Estimates, from a fitted model

Columns: ML-estimated elastic stiffness c_33 [GPa]; ML-estimated melting point T_m [K]
Ir2C = 587 2000
NaC6 = 66 1600
InO = 176 1600
NiH2 = 221 900
Mn0.85Sb0.15O2 = 347 1600
Ca0.0063Mg0.0567Zr0.063Al0.874N = 324 2300
Na3Nb4VO14 = 157 1300
NiICl = 22.8 920
CdClF = 59 1000
Mo1.25P3.75Si3 = 276 1700
K6ErNi3Cl15 = 46.4 900
Sr(HO)2 = 35.5 1000
Eu0.15Ho0.85 = 50.1 1400
ScCo2F7 = 134 1200
Co0.982Mn0.018O2H2 = 63 890
SrBrCl = 56 1000
InGd7Ni4Ge12 = 161 1500
HoCo2SiS2 = 231 1600
Mg2SnF8 = 128 1300
Co2Ge3 = 264 1200
Mg0.3Zn0.7 (P63/mmc, #194) = 135 840
Yb5Y17Ta4Si6 = 107 1600
YMgO3 = 267 2100
K3TlCr2O8 = 56 1100